Estimates, from a fitted model

Table. ML-estimated index n.
ZrSe$_{2}$O$_{8}$ (P2$_{1}$3, cubic) is 1.80
ErOF is 1.78